According to ML-r2SCAN+rVV10, I4/mmm Sr2TiO4(110) on P-4m2 InGaSb2(100) [zincblende (110)] (remark: this method failed a lab check) has an ideal work of separation (W_sep) of 0.64 J/m^2.